Estimated by a model fitted to DFT

{"formula": "cubic In2O3", "case": "tellurium–sulfur complex (Te_O–S_O)", "xc": "ML-estimated HSE", "pairing energy for S_O^•••• + Te_O^•• -> (S_O–Te_O)^•••••• (positive = bound) [eV]": -0.65}
{"formula": "wurtzite AlN", "sg": "P63mc", "case": "Cl on N's site next to Mg on Al's site", "xc": "ML-predicted HSE", "remark": "shallow levels aren't counted", "(0/+1) level relative to the valence band maximum [eV]": 5.26}
{"formula": "ZnGaInO4", "sg": "P2/m, no. 10", "case": "calcium–calcium complex (Ca_In–Ca_Ga), ordered mixed crystal", "xc": "surrogate HSE", "pairing energy for Ca_Ga′ + Ca_In′ -> (Ca_Ga–Ca_In)′′ (positive = bound) [eV]": -0.36}
{"formula": "monoclinic HfO2", "sg": "P21/c", "case": "Si on O's site next to interstitial vanadium (V, which isn't a vacancy)", "xc": "surrogate HSE", "remark": "shallow levels aren't counted", "(+7/+8) level relative to the valence band maximum [eV]": 1.56}
{"formula": "wurtzite GaN", "case": "sodium–zinc complex (Na_i–Zn_Ga)", "xc": "ML-estimated HSE", "pairing energy for Zn_Ga′ + Na_i^• -> (Zn_Ga–Na_i)^× (positive = bound) [eV]": 0.71}
{"formula": "3C-SiC", "case": "migration of the Ta_Si–Va_Si pair, +4 charge state", "xc": "estimated r²SCAN", "migration barrier [eV]": 5.02}
{"formula": "zinc blende InP", "sg": "F-43m, no. 216", "case": "lithium–magnesium complex (Li_i–Mg_In)", "xc": "ML-HSE", "pairing energy for Mg_In′ + Li_i^• -> (Mg_In–Li_i)^× (positive = bound) [eV]": 0.38}
{"formula": "diamond-cubic Ge", "sg": "Fd-3m", "case": "interstitial Cu next to interstitial O", "xc": "ML-HSE", "pairing energy for Fermi level at the valence band maximum (positive = bound) [eV]": 0.25}
{"formula": "rock salt ZrN", "case": "vacancy-mediated vanadium diffusion on the nitrogen sublattice", "xc": "ML-estimated r²SCAN", "migration barrier [eV]": 3.74}
{"formula": "bulk 2H-WSe2", "case": "tin interstitial migration, +1 charge state", "xc": "estimated r²SCAN", "migration barrier [eV]": 1.41}
{"formula": "MgO", "sg": "Fm-3m, no. 225", "case": "lithium–titanium complex (Li_i–Ti_Mg)", "xc": "ML-estimated HSE", "pairing energy for Ti_Mg^× + Li_i^• + e⁻ -> (Ti_Mg–Li_i)^× (positive = bound) [eV]": 0.47}
{"formula": "ZrHfO4", "sg": "Pc, no. 7", "case": "tungsten–indium complex (W_Hf–In_Zr), ordered mixed crystal", "xc": "surrogate HSE", "remark": "shallow levels aren't counted", "(-2/-1) level relative to the valence band maximum [eV]": 4.86}
{"formula": "AlAs", "sg": "F-43m", "case": "O migration by the interstitial mechanism, zinc-blende, charge -2", "xc": "surrogate HSE", "migration barrier [eV]": 2.15}
{"formula": "BN", "sg": "F-43m", "case": "Se on N's site next to a vacancy of B", "xc": "surrogate HSE", "pairing energy for Fermi level at the valence band maximum (positive = bound) [eV]": 3.28}
{"formula": "Si-I", "case": "cobalt–arsenic complex (Co_i–As_Si)", "xc": "ML-estimated HSE", "pairing energy for neutral pair from neutral constituents (positive = bound) [eV]": 0.22}
{"formula": "wurtzite ZnO", "case": "nickel interstitial migration, +1 charge state", "xc": "ML-estimated r²SCAN", "migration barrier [eV]": 0.43}
{"formula": "rhombohedral perovskite AlLaO3", "case": "chlorine–beryllium complex (Cl_O–Be_La)", "xc": "surrogate HSE", "remark": "shallow levels aren't counted", "(+1/+2) level relative to the valence band maximum [eV]": 0.54}
{"formula": "rutile GeO2", "sg": "P42/mnm", "case": "C on Ge's site next to F on O's site", "xc": "ML-estimated HSE", "pairing energy for Fermi level in the middle of the gap (positive = bound) [eV]": 0.91}
{"formula": "low quartz (SiO2)", "case": "iron–carbon complex (Fe_i–C_O)", "xc": "ML-HSE", "pairing energy for Fermi level at the conduction band minimum (positive = bound) [eV]": 0.86}
{"formula": "C", "sg": "Fd-3m", "case": "vanadium migration by the vacancy mechanism, diamond-cubic, on C's site, paired with a vacancy of C, charge -2", "xc": "ML-predicted HSE", "migration barrier [eV]": 7.09}
{"formula": "tetragonal TiSrO3", "case": "silicon–fluorine complex (Si_O–F_O)", "xc": "ML-HSE", "remark": "shallow levels aren't counted", "(0/+1) level relative to the valence band maximum [eV]": 2.69}
{"formula": "zinc blende SiGe", "sg": "F-43m, no. 216", "case": "oxygen–selenium complex (O_i–Se_Ge), ordered mixed crystal", "xc": "ML-HSE", "pairing energy for Se_Ge^• + O_i^× -> (Se_Ge–O_i)^• (positive = bound) [eV]": 0.28}
{"formula": "α-Al2O3", "sg": "R-3c", "case": "Nb on Al's site next to Ta on Al's site", "xc": "ML-estimated HSE", "pairing energy for Nb_Al′ + Ta_Al^× -> (Nb_Al–Ta_Al)′ (positive = bound) [eV]": 1.68}
{"formula": "C-type Y2O3", "case": "hafnium–copper complex (Hf_Y–Cu_Y)", "xc": "ML-HSE", "pairing energy for Cu_Y′′ + Hf_Y^• -> (Cu_Y–Hf_Y)′ (positive = bound) [eV]": 0.77}